{"formula": "Cd₆InSb₄I₃", "sg": "No. 119", "xc": "ML-r2SCAN with spin–orbit coupling", "conduction spin splitting [meV]": 0.0}
{"formula": "Dy5Ca24", "sg": "I-43m", "xc": "ML-r2SCAN", "absorption of a small sphere in water (700 to 1350 nm) [μm²/μm³]": 6.05}
{"formula": "Ca₅ZnO₆", "sg": "No. 12", "case": "T = 300 K", "xc": "ML-r2SCAN+U", "median free path (heat carriers) [nm]": 5.3}
{"formula": "KNa₄H₅", "sg": "No. 12", "xc": "ML-r2SCAN shifted to the HSE06 gap", "onset of direct absorption at 1 per μm [eV]": 4.90}